Estimated by a model fitted to DFT

sapphire (Al$_{2}$O$_{3}$), $\mathrm{Ga_{Al}}$–$\mathrm{Co_{i}}$ by surrogate HSE06 (remark: shallow levels aren't counted) -> charge-state transition level (−1/−2) referenced to the VBM 7.91 eV
3C-SiC (F-43m, no. 216), $\mathrm{B_{C}}$–$\mathrm{Fe_{i}}$ by estimated HSE06 (remark: shallow levels aren't counted) -> charge-state transition level (+3/+2) referenced to the VBM 0.04 eV